| Compound | Method | Remark | Energy of formation from the elements [eV/atom] |
|---|---|---|---|
| glassy Ge0.09Sb0.2Te0.71 | ML-r2SCAN+rVV10 | a learned potential made the glass | 0.0 |
| amorphous Si60Al31W9 oxide | ML-r2SCAN+rVV10 | a learned potential made the glass | -2.9 |
| non-crystalline Fe0.64Ga0.13Ti0.07B0.16 | ML-r2SCAN | a learned potential made the glass | 0.0 |
| non-crystalline Fe0.83Co0.09B0.08 | ML-r2SCAN | a learned potential made the glass | 0.1 |
| amorphous La64Ta36 oxide | ML-r2SCAN+rVV10 | a learned potential made the glass | -3.5 |
| glassy Ta0.65Hf0.2Al0.15O2.25 | ML-r2SCAN+rVV10 | a learned potential made the glass | -3.2 |
| glassy Sr0.66Ca0.3P0.04O1.06 | ML-r2SCAN+rVV10 | a learned potential made the glass | -3.0 |
| amorphous Bi10Mg66Ga24 | ML-r2SCAN+rVV10 | a learned potential made the glass | 0.0 |
| glassy Al0.76Ge0.17Zr0.04Ta0.03O1.635 | ML-r2SCAN+rVV10 | a learned potential made the glass | -2.9 |
| non-crystalline Zr0.53Ta0.47 | ML-r2SCAN | a learned potential made the glass | 0.2 |
| amorphous Ca46Hf29Y25 oxide | ML-r2SCAN+rVV10 | a learned potential made the glass | -3.5 |
| glassy Si–C (86 at.% Si and 14 at.% C, mass density 2.225 g cm⁻³) | ML-r2SCAN+rVV10 | a learned potential made the glass | 0.3 |
| amorphous In57Si30Ni13 oxide | ML-r2SCAN+rVV10 | a learned potential made the glass | -2.2 |
| glassy Zn₀.₃₈Al₀.₂₈In₀.₁₈Sn₀.₁₆Ox | ML-r2SCAN+rVV10 | a learned potential made the glass | -2.1 |
| glassy Y0.82Al0.18O1.5 | ML-r2SCAN+rVV10 | a learned potential made the glass | -3.7 |
| glassy MgSiOxNy (Mg:Si = 56:44, O:N = 48:52) | ML-r2SCAN+rVV10 | a learned potential made the glass | -2.0 |
| amorphous Al65Si30Cr5 | ML-r2SCAN | a learned potential made the glass | 0.1 |
| glassy Si–B–N (76 at.% Si, 9 at.% B and 15 at.% N, mass density 2.501 g cm⁻³) | ML-r2SCAN+rVV10 | a learned potential made the glass | 0.0 |
| glassy SiAlZrOxNy (Si:Al:Zr = 67:23:10, O:N = 95:5) | ML-r2SCAN+rVV10 | a learned potential made the glass | -2.9 |
| glassy Si-H (18 at.% H, balance Si, mass density 2.102 g cm⁻³) | ML-r2SCAN+rVV10 | a learned potential made the glass | 0.2 |
| glassy In0.69Sn0.2Zr0.11O1.655 | ML-r2SCAN+rVV10 | a learned potential made the glass | -2.0 |
| glassy Hf0.55Si0.25Sr0.2O1.8 | ML-r2SCAN+rVV10 | a learned potential made the glass | -3.5 |
| glassy ZrMgOxNy (Zr:Mg = 88:12, O:N = 41:59) | ML-r2SCAN+rVV10 | a learned potential made the glass | -2.4 |
| glassy Ge0.47Zn0.46Sn0.03Hf0.04O1.54 | ML-r2SCAN+rVV10 | a learned potential made the glass | -1.8 |